Predictions of a model fitted to DFT for possibly hypothetical materials.

When Mo vacancy in Ba5Mo3S11 in Aem2 (in the growth that favours it most) is calculated with ML-r²SCAN with HSE06 band edges (remark: further charges may be stable), the formation energy with the Fermi level at midgap is 1.69 eV.
When Al_Be in BeCl₂ in Ibam, no. 72 (at the defect's most favorable μ limit) is calculated with ML-r²SCAN+rVV10 with HSE06 band edges (remark: further charges may be stable), the formation energy with the Fermi level at midgap is 1.34 eV.
We ran ML-r²SCAN with HSE06 band edges on Nd vacancy in PrNdW2N6 in Pc (in the growth that favours it most) (remark: further charges may be stable) and found that its formation energy with the Fermi level at midgap is 4.90 eV.
When Li_Sr in Sr₂RhTaO₆ in I4/m, no. 87 (at the defect's most favorable μ limit) is calculated with ML-r²SCAN with HSE06 band edges (remark: further charges may be stable), the formation energy with the Fermi level at midgap is 0.72 eV.
We ran ML-r²SCAN with HSE06 band edges on O on N's site in Mg2VN3 in Cmc21 (in the growth that favours it most) (remark: further charges may be stable) and found that its formation energy with the Fermi level at midgap is 0.15 eV.
We ran ML-r²SCAN with HSE06 band edges on Dy_Ca in CaSO₄ in Cmcm, no. 63 (at the defect's most favorable μ limit) (remark: further charges may be stable) and found that its formation energy with the Fermi level at midgap is 0.89 eV.
We ran ML-r²SCAN with HSE06 band edges on Li_Sn in Cu₃Sn₃MoO₁₂ in I4/mcm, no. 140 (at the defect's most favorable μ limit) (remark: further charges may be stable) and found that its formation energy with the Fermi level at midgap is 3.07 eV.
We ran ML-r²SCAN+rVV10 with HSE06 band edges on Se_Mg in MgSe in P4/nmm, no. 129 (at the defect's most favorable μ limit) (remark: further charges may be stable) and found that its formation energy with the Fermi level at midgap is 1.44 eV.
When F on Cl's site in K2PbSnBr2Cl4 in P1 is calculated with an ML model of the study of a defect (r²SCAN+rVV10, against HSE06's band edges, with one trapped carrier's self-interaction removed) (remark: further charges may be stable), the defect formation energy E_f (EF at midgap, most favorable chemical potentials) is 0.54 eV.
When Si_Ga in In₇GaP₈ in F-43m, no. 216 (at the defect's most favorable μ limit) is calculated with ML-r²SCAN+rVV10 with HSE06 band edges (remark: further charges may be stable), the formation energy with the Fermi level at midgap is 0.07 eV.
We ran ML-r²SCAN+rVV10 with HSE06 band edges on Li on Bi's site in Bi2Te3 in C2/m (in the growth that favours it most) (remark: further charges may be stable) and found that its formation energy with the Fermi level at midgap is 0.63 eV.
When La on Ba's site in Ba4Ta2O9 in P63/m (in the growth that favours it most) is calculated with ML-r²SCAN with HSE06 band edges (remark: further charges may be stable), the formation energy with the Fermi level at midgap is -1.23 eV.